ML estimates for known or invented materials

When crystalline Zr3WC4 on amorphous ZrO2 is calculated with ML-r2SCAN (remark: a learned potential made the glass), the unrelaxed interfacial separation energy per unit area is 2.01 J/m2. We ran ML-r²SCAN with HSE06 band edges on a N-on-O substitution (NO) in orthorhombic cobalt platinum gallium oxide (CoPtGa2O6) in Pcca (at the chemical potential limit most favorable to the defect) (remark: further charges may be stable) and found that its formation energy (E_F = E_g/2) is 3.08 eV. When Sr migration by the vacancy mechanism in SrAs2O4 in Cmcm (charge: 2, path: the easiest) is calculated with ML-HSE06 on a learned potential's paths, the migration barrier is 1.06 eV. When LiYSe2 in R-3m is calculated with ML-r2SCAN, the electronic dielectric constant is 5.99. When Nb2Co2InSb in I-42d is calculated with ML-r2SCAN, the G is 85 GPa. We ran ML-HSE06 on a learned potential's paths on Sb migration by the vacancy mechanism in Sb2O3 in P-421c (charge: 3, path: the easiest) and found that its migration barrier is 0.85 eV. We ran ML-RPBE on the (100) face of orthorhombic LiSn2Bi intermetallic in Pmmn and found that its surface energy per unit area is 0.21 J/m2. When Hf2Ga3 on a CdZnTe2(001) substrate is calculated with ML-r²SCAN with HSE06 band edges (remark: this method failed a lab check), the electron injection barrier is 0.78 eV.